# Properties predicted by machine learning for real and hypothetical materials (not first-principles results)

ordered Mg<sub>0.5</sub>Cd<sub>0.5</sub>AgSb (space group No. 111) by ML-r2SCAN => predicted band gap 0.00 eV
film of ZrB<sub>12</sub> on CdSe(0001) by ML-r2SCAN with HSE06 band edges (remark: this method failed a lab check) => electron barrier -0.39 eV
InP<sub>0.25</sub>As<sub>0.75</sub>/GaSb heterojunction on a (001) GaSb substrate by ML-HSE06 + SOC (remark: this method failed a lab check) => hole barrier from the first layer into the second -0.61 eV
largely disordered La<sub>3</sub>Ir–ZrO<sub>2</sub> interface, with 4.5 O/nm² at the interface by ML-r2SCAN (remark: a learned potential made the glass) => unrelaxed work of separation 4.26 J/m²
Nd<sub>2</sub>Mo<sub>3</sub>O<sub>12</sub> (space group No. 60) by ML-r2SCAN => mean electron mass 2.25 electron masses
Mg8HgBe3Zn4S16 (space group I-4m2) by ML-r2SCANh => energy of formation -1.31 eV per atom
glassy Ge<sub>0.14</sub>Sb<sub>0.17</sub>Te<sub>0.69</sub> by ML-r2SCAN+D3 (remark: a learned potential made the glass) => predicted gap without tail states 0.92 eV
Mg<sub>21</sub>Te<sub>3</sub>As<sub>16</sub> (space group No. 194) by ML-r2SCAN+rVV10 => mean lattice thermal conductivity with one isotope of each element at 300 K by the Boltzmann equation in r2SCAN 1.37 W/(m K)
glassy Ga<sub>0.08</sub>Sb<sub>0.36</sub>Se<sub>0.56</sub> by ML-r2SCAN+rVV10 (remark: a learned potential made the glass) => formation energy -0.26 eV/atom
Sr2MgBiSb (space group Cmc21), Mo on Sb's site by ML-r2SCAN+rVV10 with HSE06 band edges (remark: further charges may be stable) => transition level above valence band (0/-1) 0.71 eV
SrZnPdGa2 (space group I-4m2) by ML-r2SCAN => plasma frequency 5.71 eV
SrSnO<sub>3</sub>(001) (Pnma) on ZrCl<sub>2</sub>(0001) (R3m) by ML-r2SCAN+rVV10 with HSE06 band edges => valence offset (film less substrate) -2.89 eV